Rough figures, taken from calculations and perturbed at random

The manganese–lithium complex (Mn_Ga–Li_Ga) in wurtzite gallium nitride was studied in approximate HSE06, where its transition level above valence band (-2/-3) equals 2.8 eV.